In place of calculations or measurements, all entries below give a machine-learned model's estimate of what the named method would yield. Some random noise has been added.

For reference, the estimated r2SCAN dopant segregation energy for interstitial Cr located at the silicon(100)/diyttrium carbide boundary (remark: an idealized interface) is -1.94 eV.
[estimated r2SCAN] The interface segregation energy (lowest-energy interface site minus semiconductor bulk site) for one As atom in place of a host Si atom at the TiCu2Al/silicon(110) interface (remark: an idealized interface) is -0.9 eV.
Going by estimated r2SCAN, the dopant segregation energy (best interface site relative to the semiconductor interior, negative if the interface is preferred) for the O_i defect at the junction of a-Sc0.9Hf0.1O1.55 and silicon(100) (remark: an idealized interface; a learned potential made the glass) should be -1.5 eV.
Entry for the N_i defect at the interface that germanium(110) forms with YNi (remark: an idealized interface): estimated r2SCAN minimum segregation energy (interface minus semiconductor interior, at the most favourable site) = -3.7 eV.
Based on estimated r2SCAN, the segregation energy (energy change on moving the dopant from inside the semiconductor to its most stable interface site) for Si on a host lattice site at the interface between a-SiO2 and germanium(100) (remark: an idealized interface; a learned potential made the glass) is estimated at -1.5 eV.
In the estimated r2SCAN description of the Hf5Ge3/silicon(100) interface with an interstitial Li atom (remark: an idealized interface), the best-site segregation energy is -0.3 eV.
For the Co interstitial at the junction of a-SiO1.22N0.52 and SiGe(100) (remark: an idealized interface; a learned potential made the glass), estimated r2SCAN gives the bulk-to-interface segregation energy as 0.0 eV.
For the dopant segregation energy (positive if the dopant prefers the semiconductor interior to every interface site) for an extra Cr atom between lattice sites placed at the yttrium-on-silicon(110) interface (remark: an idealized interface), the estimated r2SCAN value is -2.28 eV.
